Task: estimate the ML-r²SCAN+rVV10 result for amorphous La42Ti34Nb24 oxide (remark: a learned potential made the glass).
Answer: density (d) 5.23 g cm⁻³

Task: estimate the ML-r²SCAN with HSE06's shift result for non-crystalline Si$_{19.7}$La$_{15.1}$Ti$_{1.1}$O$_{64.2}$ (remark: a learned potential made the glass; this method failed a lab check).
Answer: predicted band gap energy by the Tauc method 5.45 eV

Task: estimate the ML-r²SCAN+rVV10 result for non-crystalline Ta$_{11.7}$Nb$_9$Ti$_{7.2}$Si$_{2.1}$O$_{70.1}$ (remark: a learned potential made the glass).
Answer: Young's modulus 85 GPa

Task: estimate the ML-r2SCAN meta-GGA result for Mg4AlAu (Fm-3m).
Answer: electrical resistivity at 300 K 13.7 uOhm cm

Task: estimate the ML-r2SCAN meta-GGA result for amorphous Ta93Hf5Al2 oxide (remark: a learned potential made the glass).
Answer: static k value 18.6

Q: What does ML-r2SCAN meta-GGA give for a-ZrO$_2$ with a crystalline NbZrN$_2$ metal gate (remark: a learned potential made the glass; this method failed a lab check)?
A: The effective work function is 3.52 eV.

Q: What does ML-r²SCANh give for CdZnSeS (Pna2$_1$, no. 33)?
A: The heat of formation is -0.88 eV atom⁻¹.

Task: estimate the ML-r2SCAN meta-GGA result for YHfPd$_2$ (R$\bar{3}$m, no. 166).
Answer: plasma energy 4.11 eV